Surrogate-model predictions for real and hypothetical materials

Within ML-r2SCAN with HSE06's shift, amorphous BaO-TiO2 (molar ratio 86:14) (remark: a learned potential made the glass; this method failed a lab check) is found to have a predicted Tauc gap of 3.82 eV.